Calculated results with some random noise added

formula, case, functional, (0/-1) thermodynamic transition level above the valence band edge [eV]
monoclinic HfO₂, substitutional S impurity at the O site neighboring a substitutional Ti impurity at the Hf site, approximate HSE06, 4.15